Estimated by a model fitted to DFT

monoclinic hafnium(IV) oxide, Cr interstitial paired with a substitutional Te impurity at the O site / ML-predicted HSE / complex binding energy for Te_O^0 + Cr_i^0 -> (Te_O-Cr_i)^0 (isolated defects minus complex) 0.75 eV
alpha-Al2O3 (R-3c), Na on Al's site next to Sr on Al's site / ML-estimated HSE / complex binding energy for Fermi energy at mid-gap (isolated defects minus complex) -0.53 eV
zinc-blende carborundum, substitutional S impurity at the Si site paired with a substitutional Ag impurity at the Si site / ML-HSE (remark: shallow levels aren't counted) / (+/0) donor level below the conduction band 1.5 eV
tetragonal zirconium(IV) oxide, O-vacancy-assisted migration of O-site S, doubly positive / ML-estimated r²SCAN / migration barrier 1.53 eV